Crystal & Space group & Case & Theory & Remark & Result \\
\hline
Co2PdGa2 & C2/m & - & ML-r²SCAN & - & DOS(E$_{F}$) (with SOC) 0.365 per eV per atom \\
Nb2SrHgBi2 & Pmc21 & - & ML-r2SCAN+rVV10 & - & atomic volume 26.0 Å^3/atom \\
TbMnGe$_{3}$ & I4mm, tetragonal & - & ML-r²SCAN & - & universal elastic anisotropy index 0.33 \\
BaZn$_{3}$ZrN$_{4}$ & Cm, monoclinic & zirconium on the zinc site, in the growth that favours it most & ML-r2SCAN with HSE06 band edges & further charges may be stable & formation energy at the VBM for charge state +2 -1.72 eV \\
Ni$_{13}$Al$_{2}$ & P$\bar{1}$, triclinic & - & ML-r²SCAN & - & magnetization 0.491 T \\
Mg5Cu3 & P4/mmm & - & ML-r²SCAN & - & fraction of daylight transmitted by a 10-nm-thick film 19.7 % \\
W$_{3}$Ru$_{5}$ & Pmm2, orthorhombic & - & ML-r²SCAN & - & resistivity × MFP along the best axis 7.3 ×10⁻¹⁶ Ω m² \\
Sr$_{2}$CdMoN$_{4}$ & Pmmn, orthorhombic & - & ML-r2SCAN shifted to the HSE06 gap & - & n(589 nm) 2.59 \\